Surrogate-model predictions

ML-r2SCAN+rVV10 gives tetragonal NbTe4(100)/hexagonal Pd2Ge(10-10) a work of separation of 1.44 J/m².
ML-r2SCAN+rVV10 gives P63/mmc Hf3Al3C5(0001) on Fddd TiSi2(001) a work of separation of 3.03 J/m².
ML-r2SCAN+rVV10 gives tetragonal TiAl3(101)/cubic Cu3Au(111) a work of separation of 3.26 J/m².
ML-r2SCAN+rVV10 gives full-Heusler Co2FeAl(111)/hexagonal WC(10-11) a work of separation of 4.66 J/m².